Rough figures, taken from calculations and perturbed at random.

Note that the approximate HSE06 segregation energy (from the interior of Ge) for Mg_Ge or Mg_Si at the Ge/Si(001) interface (1.69×10¹⁴ cm⁻²) is 0.09 eV.
For the segregation energy (from the interior of Si0.5Ge0.5) for carbon substituted for germanium or silicon at the interface of Si$_{0.5}$Ge$_{0.5}$ grown on Si(111) (0.65×10¹⁴ cm⁻²) (remark: the alloy is an ordered stand-in), the approximate r2SCAN value is about -0.07 eV.
In the approximate r2SCAN description of interstitial copper at the interface of silicon grown on (001)-oriented Si$_{0.75}$Ge$_{0.25}$ (1.66×10¹⁴ cm⁻²) (remark: the alloy is an ordered stand-in), the segregation energy (from the interior of Si0.75Ge0.25) is -0.07 eV.
Result for B_Ge or B_Si at the interface between Si and the Si$_{0.75}$Ge$_{0.25}$(001) substrate (1.66×10¹⁴ cm⁻²) (remark: the alloy is an ordered stand-in), approximate HSE06 level, segregation energy (from the interior of Si): -0.12 eV.
Based on approximate r2SCAN, the segregation energy (from the interior of In0.5Ga0.5P) for an interstitial fluorine atom at the interface of In$_{0.5}$Al$_{0.5}$P grown on (001)-oriented In$_{0.5}$Ga$_{0.5}$P (1.55×10¹⁴ cm⁻²) is estimated at about -0.60 eV.
For reference, the approximate r2SCAN segregation energy (from the interior of GaAs) for Cd in place of Al or Ga at the interface of Al0.25Ga0.75As on GaAs(001) (0.78×10¹⁴ per cm²) is 0.05 eV.
Within approximate HSE06, the segregation energy (from the interior of In0.5Ga0.5As) for P in place of As at the interface of In0.5Al0.5As on In0.5Ga0.5As(001) (1.44×10¹⁴ per cm²) comes to -0.1 eV.
The predicted segregation energy (from the interior of Al0.25Ga0.75N) for interfacial N-site As in the Al$_{0.25}$Ga$_{0.75}$N/GaN(0001) heterostructure (2.85×10¹⁴ cm⁻²), using approximate r2SCAN, is about -0.29 eV.
With approximate r2SCAN, the segregation energy (from the interior of Si0.75Ge0.25) for Ga_Ge or Ga_Si at the interface between Si and the Si$_{0.75}$Ge$_{0.25}$(001) substrate (0.83×10¹⁴ cm⁻²) (remark: the alloy is an ordered stand-in) is 0.00 eV.
The approximate r2SCAN data give the segregation energy (from the interior of Si) for Sb_Ge or Sb_Si at the interface between Si and the Si$_{0.75}$Ge$_{0.25}$(001) substrate (0.83×10¹⁴ cm⁻²) (remark: the alloy is an ordered stand-in) as about 0.0 eV.
In the case of interstitial oxygen at the interface of germanium grown on (110)-oriented silicon (1.59×10¹⁴ cm⁻²), the segregation energy (from the interior of Ge) from approximate HSE06 is about -1.6 eV.
Approximate r2SCAN puts the segregation energy (from the interior of GaN) for interfacial N-site Se in the In$_{0.25}$Ga$_{0.75}$N/GaN(0001) heterostructure (2.85×10¹⁴ cm⁻²) at about -0.54 eV.
